compound; symmetry; method; gap to the next-higher conduction band [eV]
FrBi3O4Br2; Amm2; ML-r²SCAN; 0.58
rhombohedral GaVF6; R-3, no. 148; ML-r²SCAN; 2.34